formula & symmetry & system & theory & result \\
\hline
triclinic Si2S5 & P-1 & temperature: 300 K & ML-r²SCAN+rVV10 & lattice thermal conductivity without isotope scattering 3.5 W m-1 K-1 \\
β-P4S5 & - & temperature: 300 K & ML-r²SCAN & lattice thermal conductivity without isotope scattering 1.88 W m-1 K-1 \\
orthorhombic W2MoS9 & Amm2 & temperature: 300 K & ML-r²SCAN+rVV10 & lattice thermal conductivity without isotope scattering 14.0 W m-1 K-1 \\
Fr2ThSe3 & C2/m & - & ML-r²SCAN+rVV10 & κ_L (avg., isotopically pure, 300 K, r2SCAN-BTE) 0.92 W m-1 K-1 \\
tetragonal NaRbO & P4/nmm & temperature: 300 K & ML-r²SCAN & lattice thermal conductivity without isotope scattering 1.98 W m-1 K-1 \\
monoclinic CdKCsSiS4 & C2/c & temperature: 300 & ML-r²SCAN & κ_L (avg., isotopically pure, 300 K, r2SCAN-BTE) 0.46 W m-1 K-1 \\
orthorhombic Ca3Rb3GeP3S15 & Pmm2 & temperature: 300 K & ML-r²SCAN+rVV10 & lattice thermal conductivity without isotope scattering 0.43 W m-1 K-1 \\
ZnSiSb2 & I-42d & - & ML-r²SCAN+rVV10 & κ_L (avg., isotopically pure, 300 K, r2SCAN-BTE) 22.8 W m-1 K-1 \\